Output of a DFT surrogate for possibly hypothetical materials (not first-principles results).

With ML-DFT (r2SCAN), we obtain for FePt2Al5 in Immm a longitudinal sound speed of 5.24 km/s.

Calculations on monoclinic Nb6Ni3As4P6Rh4 in #10 with ML-DFT (r2SCAN) yield a lowest plasma frequency of 1.87 eV.